Q: What does ML-DFT (r2SCAN) give for Bi₂YTm (space group P-3m1) (remark: 4f levels left out)?
A: The estimated electronic band gap is 0.0 eV.

Q: What does ML-r2SCAN+rVV10 with HSE06 band edges give for a CuTe(001)/SnO₂(101) stack (remark: this method failed a lab check)?
A: The n-type Schottky barrier is 0.0 eV.

Task: estimate the ML-hybrid DFT (HSE06) result for Mn₂Mg (space group P3).
Answer: estimated electronic band gap 0.0 eV

Task: estimate the ML-DFT (r2SCAN) result for Ba₂Al₃Si₃Sn₅Ge (space group Cmm2).
Answer: rigidity modulus 30 GPa

Task: estimate the ML-r2SCAN+rVV10 result for P3121 AlAsO4(01-12) on F-43m BeS(110) (remark: this method failed a lab check).
Answer: work of interfacial separation 1.0 J/m2

Q: What does ML-DFT (r2SCAN) give for LiLa3YPO9 (space group P-1) (temperature: 300)?
A: The lattice contribution to the thermal conductivity at room temperature (directional average, single isotope per element, r2SCAN + BTE) is 2.3 W/mK.

Q: What does ML-r2SCAN+U+rVV10 give for Fe₈Cr₇TeO₃₂ (space group P2₁)?
A: The formation enthalpy is -1.6 eV/atom.

Q: What does ML-r2SCAN+rVV10 give for PtK₂S₂ (space group Immm)?
A: The lattice contribution to the thermal conductivity at room temperature (directional average, single isotope per element, r2SCAN + BTE) is 5 W/mK.

Task: estimate the ML-r2SCAN+rVV10 with HSE06 band edges result for monolayer h-BN on ZrC(100) (remark: this method failed a lab check).
Answer: n-type Schottky barrier 2.4 eV

Q: What does ML-r2SCAN+rVV10 give for NdScO₃(001) deposited on Au₂O₃(010) (remark: this method failed a lab check)?
A: The work of interfacial separation is 2.6 J/m2.

Task: estimate the ML-DFT (r2SCAN) result for Fe₈VZr₃ (space group R3m).
Answer: plasma energy ħω_p 3.1 eV

Q: What does ML-r2SCAN+rVV10 with HSE06 band edges give for a Pd₁₆S₇(110)/InSe(0001) (P6₃/mmc) stack (remark: this method failed a lab check)?
A: The n-type Schottky barrier is 0.1 eV.

Task: estimate the ML-r2SCAN+rVV10 result for the (001) surface of K3Mg2PaS6 (space group C2/m).
Answer: valence band maximum below the vacuum level 2.8 eV

Q: What does ML-HSE06 + spin-orbit coupling give for In0.125Al0.6875Ga0.1875P/Al0.625Ga0.375As on In0.25Ga0.75P(001) (remark: this method failed a lab check)?
A: The band offset VBM(In₀.₁₂₅Al₀.₆₈₇₅Ga₀.₁₈₇₅P) − VBM(Al₀.₆₂₅Ga₀.₃₇₅As) is -0.6 eV.

Task: estimate the ML-r2SCAN+rVV10 with HSE06 band edges result for Li substituting for Cd (Li_Cd) in In₂CdGeAs₄ (space group I-42m) (under the most favorable growth conditions for the defect) (remark: further charges may be stable).
Answer: formation energy with the Fermi level at midgap 0.6 eV

Q: What does ML-r2SCAN+rVV10 with HSE06 band edges give for ThOS(001) on top of CdTe(110)?
A: The band offset VBM(ThOS) − VBM(CdTe) is -1.3 eV.

Task: estimate the ML-r2SCAN+rVV10, quasi-harmonic to first order result for HfSiN₃ (space group R-3).
Answer: r²SCAN orientation-averaged coefficient of linear thermal expansion at room temperature 4 10⁻⁶/K

Q: What does ML-DFT (r2SCAN) give for Ba₃Hf in contact with amorphous Al₂O₃ (remark: a learned potential made the glass)?
A: The unrelaxed interfacial separation energy per unit area is 2.5 J/m2.

Task: estimate the ML-DFT (r2SCAN) result for a Zn₃CuPt₂(1 1 0) slab (space group P4/mmm).
Answer: E_vac − EF 4.8 eV

Task: estimate the ML-DFT (r2SCAN) result for NbTa₂LaN₆ (space group Pnma) (remark: without LO-TO splitting).
Answer: highest-frequency Γ mode without LO–TO splitting 888 cm^-1

Q: What does ML-DFT (r2SCAN) give for CaPbAl4O8 (space group P21)?
A: The effective mass of a hole (m*h) is 6 m0.

Task: estimate the ML-r2SCAN with HSE06's shift result for amorphous Sb₆₉S₂₅Se₆ (remark: a learned potential made the glass; this method failed a lab check).
Answer: estimated Eg (Tauc) 0.4 eV

Q: What does ML-r2SCAN, quasi-harmonic to first order give for Nb₃YBa₂O₇ (space group Pmmm)?
A: The r²SCAN orientation-averaged coefficient of linear thermal expansion at room temperature is 8 10⁻⁶/K.

Task: estimate the ML-r2SCAN+rVV10 with HSE06 band edges result for 1L BiOCl in contact with VTe₂ (remark: this method failed a lab check).
Answer: n-type Schottky barrier 0.2 eV

Task: estimate the ML-DFT (r2SCAN) result for a Cu₂Pd₈Ti(0 1 0) slab (space group C2/m).
Answer: E_vac − EF 4.8 eV

Task: estimate the ML-DFT (r2SCAN) result for the (112) surface of Ni2O(LaO4) (space group I41/amd).
Answer: Ead of H using r²SCAN -2.1 eV

Task: estimate the ML-r2SCAN+rVV10 result for a neutral Sn vacancy in SnS2 (space group R-3m) (Sn-rich).
Answer: defect formation enthalpy ΔHf 4.0 eV

Q: What does ML-DFT (r2SCAN) give for PbFe₂Sc₆ (space group Immm)?
A: The formation enthalpy is -0.2 eV/atom.

Task: estimate the ML-DFT (r2SCAN) result for MgK₂Cl₄ (space group Pmc2₁).
Answer: estimated electronic band gap 5.6 eV

Q: What does ML-r2SCAN with HSE06 band edges give for Li on Sr's site in BaSr3F8 (space group Pm-3m) (remark: further charges may be stable)?
A: The acceptor ionization energy (0/−) is 2.5 eV.

Task: estimate the ML-DFT (r2SCAN) result for a neutral In-site vacancy (V_In) in In₃Sr₈ (space group C2/m) (In-rich).
Answer: defect formation enthalpy ΔHf 1.9 eV

Task: estimate the ML-DD-RSH-CAM result for P substituting for Cr (P_Cr) in SrCrO₄ (strontium chromate) (space group Cmcm) (remark: further charges may be stable).
Answer: acceptor ionization energy (0/−) 3.4 eV